Approximate values: calculated results with some random noise added.

In this work, the free energy of segregation to grain boundaries for vanadium dissolved in Co (hcp) at 850 K at the approximate r2SCAN level is about -0.14 eV.
With exchange and correlation described by approximate HSE06, the binding energy (positive if they attract) (between neutral defects) for Se on S's site next to Ta on Mo's site in 2H-MoS2 (P63/mmc) is about -0.1 eV.
The predicted transition level above valence band (+4/+3) for the fluorine–vacancy complex (FC–VC) in 4H-SiC (P6_3mc, no. 186) (remark: at or just beyond a band edge in HSE06), using approximate r2SCAN, is -0.46 eV.
Using approximate r2SCAN, we find that the partition energy (inside AlAs less inside GaAs) for the Se-on-As substitutional defect at the interface of AlAs on (001)-oriented GaAs (1.56×10¹⁴ cm⁻²) is -0.16 eV.
In this work, the shift of the electron barrier for the P-for-Si substitution at plane 2, site 1 (4-fold coordinated by Si) in a-Co0.50Si0.50-on-Si contact sample 2 at the approximate r²SCAN (VASP, relaxed) level is -0.3 eV.
Here the electron barrier from the lower sheet into the upper for a MoSi2N4/HfSe3 heterobilayer is given by approximate r²SCAN+rVV10 with HSE06 band edges as about 1.04 eV.
The approximate HSE06 + spin-orbit coupling number for the hole barrier from the first layer into the second of the GaAs/In0.3125Al0.6875As0.375P0.625 heterojunction (substrate: GaAs(110)) is 0.68 eV.
